These calculated values have been blurred a little, so none is exact

Task: estimate the approximate HSE06 result for magnesium on the hafnium site next to nitrogen on the oxygen site in ferroelectric orthorhombic HfO2.
Answer: binding energy of the -3 complex -0.63 eV